Estimates for ideal, clean interfaces

crystal & theory & remark & work of separation [J/m²] \\
\hline
interface between CuPd(110) and TiAl-terminated Ti$_{3}$AlN(111) & estimated r²SCAN+rVV10 & this method has passed no lab check, and failed one on pairs that react & 4.4 \\
Y$_{2}$GeO$_{5}$(20$\bar{1}$) grown on Ca$_{2}$ZnN$_{2}$(110) & estimated r²SCAN+rVV10 & - & 1.3 \\
Fm-3m Ir2P(111) on Pm-3m PdCu3(111) & estimated r²SCAN+rVV10 & - & 3.2 \\
cubic HfO$_{2}$(110) grown on NiSi$_{3}$P$_{4}$(100) & estimated r²SCAN+rVV10 & - & 0.6 \\
LaPd$_{3}$(100) grown on ZnSb(010) & estimated r²SCAN+rVV10 & this method failed a lab check: work of separation & 2.2 \\
Ba$_{2}$ZrS$_{4}$(001) grown on TaON(100) & estimated r²SCAN+rVV10 & - & 1.1 \\
cubic LaAlO$_{3}$(100) grown on SnO(001) & estimated r²SCAN+rVV10 & - & 0.7 \\
TiSi$_{2}$(010) [Fddd] grown on YbPd(111) & estimated r²SCAN+rVV10 & - & 3.1 \\
LaNbO$_{4}$(010) grown on GdAlO$_{3}$(001) & estimated r²SCAN+rVV10 & - & 1.4 \\
BAs(111)B grown on SiO$_{2}$(110) [I$\bar{4}$2d] & estimated r²SCAN+rVV10 & - & 1.7 \\
KO(111) grown on Li$_{3}$Sb(111) & estimated r²SCAN+rVV10 & - & 0.8 \\
PdAs$_{2}$(100) grown on NaCl(100) & estimated r²SCAN+rVV10 & this method failed a lab check: work of separation & 0.3 \\
Ca$_{4}$As$_{2}$O(001) grown on ZrCoBi(100) & estimated r²SCAN+rVV10 & - & 1.7 \\
PaIr$_{3}$(100) grown on BaS(100) & estimated r²SCAN+rVV10 & this method failed a lab check: work of separation & 1.4 \\
ZrSi(001) grown on Cu(110) & estimated r²SCAN+rVV10 & - & 3.3 \\
Cmcm ZrGe2(010) on I-42d AgInTe2(110) & estimated r²SCAN+rVV10 & this method failed a lab check: work of separation & 1.3 \\